Estimated by a model fitted to DFT

ML-estimated r2SCAN+rVV10 gives Cmcm NiB(110) on I-43d Y2C3(110) a work of separation W_sep of 3.27 J m-2.
ML-estimated r2SCAN+rVV10 gives Cmce Ga(100) on P-3m1 Er2O2Se(0001) (remark: this method failed a lab check: work of separation) a work of separation W_sep of 0.82 J m-2.